ML-r²SCAN+rVV10 predicts that Ba4OS3 [Pmm2, #25] has a hole mass (along c) of 1.81 m_e.